## CoFe7O8 (P3m1, No. 156), Co–Fe exchange defect, charge: 0
ML-r²SCAN results
antisite pair formation energy (nearby sites): -0.13 eV